hexagonal Sn2N2S (P6_3/mmc), oxygen incorporated on the nitrogen sublattice (O_N) by ML-r2SCAN with HSE06 band edges (remark: further charges may be stable) -> transition level above valence band (0/-1) 1.7 eV
tetragonal Rb2TlGaO4 (I-4), oxygen self-interstitial (O_i) by ML-HSE06 (remark: further charges may be stable) -> transition level above valence band (+1/0) 0.9 eV
palladium diselenide monolayer contacted by Nb2CS2 by ML-r2SCAN+rVV10 -> unrelaxed work of separation 0.3 J/m²
trigonal Be2Ga2Se2S3 (P3m1) by ML-r2SCAN and r2SCAN+rVV10 -> static dielectric constant 9
tantalum trialuminide/c-BN(001) by ML-r²SCAN -> interface energy 3.2 J/m²
tetragonal Ti4SiMg3 (I4/mmm) by ML-r²SCAN -> bulk modulus 83 GPa
rhombohedral Ca2AsBr (R-3m) by ML-r2SCAN and r2SCAN+rVV10 -> static dielectric constant 12
film of Ru3Mo on alumina, with 2 O/nm² at the interface by ML-r²SCAN (remark: a learned potential made the glass; this method failed a lab check) -> effective work function 4.6 eV
a-SiO2/a-HfO2 (oxide layer: 50% Dy + 50% Na, 10.9×10¹⁴ cations/cm²) by ML-r²SCAN (remark: a learned potential made the glass; this method failed a lab check; the HfO2 is largely crystalline) -> threshold shift -1.08 V
monoclinic Ba2PN3(010) surface (Cc) by ML-r²SCAN -> ionization energy 1.8 eV
amorphous Sr82Fe18 oxynitride with 18% N by ML-r²SCAN (remark: a learned potential made the glass) -> static dielectric constant 14
tetragonal ErBi2O4Cl(102) surface (P4/mmm), from the bulk band edges by ML-r²SCAN (remark: 4f levels left out) -> ionization energy 6.0 eV
Ge0.875Sn0.125/AlAs0.75P0.25 on Si0.03125Ge0.96875(001) by ML-HSE06+SOC (remark: this method failed a lab check) -> electron barrier from the first layer into the second -0.1 eV
Na6MnS4 (I213) by ML-r2SCAN+rVV10 and HSE06 -> electronic permittivity 3.6
orthorhombic ErPd3Al2 (Imma) by ML-r²SCAN -> bulk modulus 138 GPa
a-SiO2/(In,Ta)O_x/a-HfO2 (In:Ta = 75:25 in the interlayer) by ML-r²SCAN (remark: a learned potential made the glass; this method failed a lab check; the HfO2 is largely crystalline) -> threshold shift -0.12 V
Mo (Im-3m), dilute Ga solute by ML-r²SCAN -> heat of solution from its element -0.2 eV
orthorhombic AgBi2InS5 (Cmc2_1), magnesium incorporated on the indium sublattice (Mg_In) by ML-r2SCAN with HSE06 band edges (remark: further charges may be stable) -> transition level above valence band (0/-1) 0.0 eV
rhombohedral Ti2NbC2(0001) surface (R-3m) by an ML model of the study of adsorption in HSE06 (starting from r2SCAN's structures) -> adsorption energy of H by HSE06 -1.5 eV
α-In2Se3 monolayer (tetrahedral indium down) contacted by graphite by ML-r2SCAN+rVV10 with HSE06 band edges (remark: this method failed a lab check) -> electron barrier 0.5 eV
triclinic C16H28Cl2N4NiO8 (P-1) by ML-r2SCAN+rVV10 -> mean electron effective mass 19 m_e
monoclinic BaCaMn6I16 (C2) by ML-r2SCAN+U+rVV10 -> formation energy -1.1 eV/atom
Hf6RuBi2 (P-62m) by ML-r²SCAN -> formation energy -0.3 eV/atom
tetragonal Sr3TiMn3Cd9FeO19 (I4mm), neutral missing oxygen atom (v_O), O-rich chemical potentials by ML-r2SCAN+U -> formation energy 2.8 eV